These calculated values have been blurred a little, so none is exact

α-aluminum oxide, complex formed by a H interstitial defect and an Al vacancy | approximate hybrid DFT (HSE06) | (−/2−) CTL above the VBM 1.68 eV
monoclinic hafnia (P2₁/c), complex formed by a substitutional Sr impurity at the Hf site and a substitutional Mg impurity at the Hf site | approximate hybrid DFT (HSE06) (remark: the host may rearrange around Mg_Hf–Sr_Hf(+1); a lower state of Mg_Hf–Sr_Hf(+1) may be missing; the host may rearrange around Mg_Hf–Sr_Hf(0)) | (+/0) CTL above the VBM 0.32 eV
zinc-blende gallium antimonide (F4̄3m), complex formed by a substitutional Te impurity at the Sb site and a substitutional Te impurity at the Sb site | approximate hybrid DFT (HSE06) | binding energy for neutral pair from neutral constituents (positive means attraction) -0.34 eV
IGZO (P2/m), complex formed by a substitutional Hf impurity at the In site and a substitutional F impurity at the O site, ordered mixed crystal | approximate hybrid DFT (HSE06) | binding energy for Fermi energy at mid-gap (positive means attraction) -0.2 eV
4H-silicon carbide, complex formed by a substitutional vanadium impurity at the Si site and a substitutional Ge impurity at the Si site | approximate hybrid DFT (HSE06) | binding energy for neutral pair from neutral constituents (positive means attraction) 0.21 eV
wurtzite aluminum nitride (P6₃mc), substitutional Ca impurity at the Al site | approximate hybrid DFT (HSE06) | (0/−) CTL above the VBM 1.17 eV
boron nitride (F4̄3m), complex formed by a substitutional S impurity at the N site and a substitutional C impurity at the B site | approximate hybrid DFT (HSE06) (remark: C_B–S_N can rearrange into a lower defect) | (2+/+) CTL above the VBM 4 eV
HZO (Pc), complex formed by a substitutional F impurity at the O site and a substitutional C impurity at the O site, ordered mixed crystal | approximate hybrid DFT (HSE06) | binding energy for (C(O)-F(O))³⁻ from C(O)²⁻ + F(O)⁻ (positive means attraction) -0.16 eV
beta-Si3N4 (P63/m), Ti on Si's site next to a vacancy of N | approximate hybrid DFT (HSE06) | (+/0) CTL above the VBM 2.35 eV
wurtzite beryllium oxide (P6₃mc), complex formed by a substitutional Li impurity at the Be site and a substitutional Li impurity at the Be site | approximate hybrid DFT (HSE06) | binding energy for (Li(Be)-Li(Be))⁺ from Li(Be)⁰ + Li(Be)⁺ (positive means attraction) -0.01 eV
A-lanthana, substitutional Si impurity at the La site | approximate hybrid DFT (HSE06) | (+/−) CTL above the VBM 4.69 eV
zirconium dioxide (P2₁/c), interstitial N (Nᵢ) diffusion, monoclinic, q=-3 | approximate DFT (r2SCAN) (remark: The r2SCAN search in 96 sites also met a path whose top is at only about 1.2 eV) | ΔE_m for migration in the (1 0 0) plane 2.61 eV